Output of a DFT surrogate for possibly hypothetical materials (not first-principles results):

When TiSi$_2$(111) (C49 type) with a Ca(001) overlayer is calculated with ML-r2SCAN+rVV10 (remark: this method failed a lab check), the work of separation is 1.8 J/m².
We ran ML-r2SCAN+rVV10 on Ta-terminated aluminium diboride-type TaB$_2$(0001) with a Na(110) overlayer (remark: this method failed a lab check) and found that its work of separation is 1.5 J/m².